ML estimates for possibly hypothetical materials (not first-principles results):

When Os3Nb on amorphous ZrO2 is calculated with ML-r²SCAN (remark: a learned potential made the glass), the ideal work of separation with unrelaxed surfaces is 3.0 J/m^2.

When Fe2 Ge2 Pd1 Sc2 (C2/m, No. 12) is calculated with ML-r²SCAN, the plasma frequency ωp is 2.3 eV.